According to ML-r²SCAN, Ca1 Cd3 Cu8 O8 (I4_1/amd, #141) has a bulk modulus K of 103 GPa. According to ML-r2SCAN+rVV10 with HSE06 band edges, an IrO2(110) contact to 1L SnS (remark: this method failed a lab check) has a Schottky barrier to the conduction band of 1.14 eV. At the ML-r2SCAN+rVV10 level, the CdSnP2(110)/GaSb(111)B interface, lattice match 3 (remark: this method failed a lab check) shows a W_sep of 1.09 J m-2. At the ML-r²SCAN level, Na2SrBF7 (Imma) (remark: without LO-TO splitting) shows a highest Γ-point phonon frequency of 1049 1/cm. According to ML-r²SCAN, Ag1 Au6 Mg5 (Cmcm, #63) has an estimated band gap Eg of 0.00 eV. According to ML-r²SCAN, H6PdPt2C3S6N3 (C2/m, #12) has a static k value of 7.5. According to ML-r2SCAN+rVV10, amorphous Ni64Pb36 oxide (remark: a learned potential made the glass) has an energy of formation from the elements of -1.32 eV/atom. At the ML-r2SCAN+rVV10 with HSE06 band edges level, the Te(10-10)/AlAs(110) heterojunction shows a valence band lineup (Te measured from AlAs) of 0.85 eV.